Surrogate-model predictions for possibly hypothetical materials (not simulated directly)

crystal; functional; remark; valence band offset ΔEv (positive if lower in the second layer) [eV]
interface of Al0.0625Ga0.9375As0.5625Sb0.4375 with MgS0.3125Se0.4375Te0.25 (substrate: In0.75Ga0.25As(001)); ML-HSE06 with spin–orbit coupling; this method failed a lab check; 1.67
Cd0.125Zn0.875O/AlN on Mg0.1875Zn0.8125O(0001); ML-HSE06 with spin–orbit coupling; this method failed a lab check; 0.53
interface of InxGa1−xP (x = 0.25) with AlAs (substrate: GaAs(001)); ML-HSE06 with spin–orbit coupling; this method failed a lab check; 0.18
interface of GaN with In0.125Al0.375Ga0.5N (substrate: GaN(10−10)); ML-HSE06 with spin–orbit coupling; this method failed a lab check; 0.12